Estimates, from a fitted model

Columns: ML-estimated ionisation energy [eV]; ML-estimated static dielectric constant ε(0); ML-estimated enthalpy of formation [eV/at.]; ML-estimated Debye temperature [kelvins]; ML-estimated hardness H [GPa]
Ge2TeO, 5.19 20.5 -0.63 192 2.23
CNa6SbSnBr3, 3.96 10.3 -0.84 191 1.14
I3H6GeCN, 5.48 6.0 -0.28 156 1.13
AgCPSe, 5.52 8.6 0.25 170 2.29
Tm4Ge3S12, 6.83 11.4 -1.44 270 3.27
CuCNO, 6.33 4.83 -0.30 210 2.33
S2Sc, 5.91 13.8 -1.80 392 4.21
Br3NaPd, 6.55 6.7 -0.98 134 0.74